Machine-learning estimates, not calculations

LaAlO3 (R-3c), Cr migration by the interstitial mechanism, rhombohedral, charge +3 / ML-predicted r2SCAN / migration barrier 2.29 eV
gallium nitride (GaN), diffusion of gallium-site zirconium via gallium vacancies, charge state -2 / ML-predicted r2SCAN / migration barrier 2.35 eV
cadmium telluride (CdTe), antimony interstitial migration, charge state +3 / estimated r2SCAN / migration barrier 1 eV
α-aluminum oxide (R-3c), V(Al)-Feᵢ associate / estimated HSE06 (remark: shallow levels aren't counted) / transition level above valence band (+3/+2) 0.35 eV